Learned estimates of DFT results

tetragonal titanium hydride (112) on top of cubic zinc sulfide (100), coincidence cell 2
functional: ML-r²SCAN+rVV10
remark: this method failed a lab check
ideal work of separation: 1.6 J/m^2